Machine-learning estimates, not calculations

Compound; Theory; Work of interfacial separation [J/m²]
monoclinic ScNbO4(11-1)/cubic K2PtCl6(100); surrogate r2SCAN+rVV10; 0.4